Estimated by a model fitted to DFT

Crystal & Space group & Case & Functional & Remark & Result \\
\hline
garnet Y3Al5O12 & - & interstitial Nb atom carrying total charge +2 & ML-HSE06 & - & hopping barrier for long-range diffusion 1.28 eV \\
Sc2O3 & - & W(i) in the +6 charge state, bixbyite & ML-r2SCAN & - & hopping barrier for long-range diffusion 2.51 eV \\
monoclinic ZrO2 & - & Ti on Zr's site next to W on Zr's site & ML-HSE06 & - & complex binding energy, Ti_Zr(+1) + W_Zr(+2) → Ti_Zr–W_Zr(+3) -0.04 eV \\
HfZrO4 & Pc & P_Zr-Co_i complex, an ordered alloy & ML-HSE06 & - & complex binding energy, P_Zr(-1) + Co_i(+1) → P_Zr–Co_i(0) 1.34 eV \\
Si2N2O & Cmc21 & Ta at a site normally held by Si with one Li atom in an interstitial position as its nearest neighbour & estimated HSE06 & - & energy lowering upon pairing, Ta_Si(+1) + Li_i(+1) → Ta_Si–Li_i(+2) -0.47 eV \\
rhombohedral LaAlO3 & - & potassium atom occupying an aluminum site next to molybdenum on the lanthanum site & surrogate HSE06 & - & energy released by the reaction K_Al(-2) + Mo_La(+1) → K_Al–Mo_La(-1) 0.96 eV \\
hexagonal La2O3 & - & C replacing an O atom next to Si on the La site & ML-estimated HSE06 & shallow levels aren't counted & +3/+1 thermodynamic level (from VBM) 3.18 eV \\
diamond-cubic Ge & Fd-3m & C_Ge substitutional defect and one Sb atom in place of a host Ge atom side by side & surrogate HSE06 & - & stabilization energy of the pair in C_Ge(0) + Sb_Ge(+1) + e⁻ → C_Ge–Sb_Ge(0) 0.06 eV \\